Estimates, from a fitted model

compound | ML-estimated elastic constant C44 [GPa]
Zn₀.₉₉₇₇Au₀.₀₀₂₃, 39.3
CoAl₂S₄ [Fd-3m], 52
EuTi₀.₉₅Ta₀.₀₅O₃, 106
SrSiTeO₆, 44.7
EuAl₁₃, 39.2
AgCo, 63
Cr₁.₆Yb₀.₄Se₃, 35.1
SrLa, 17.7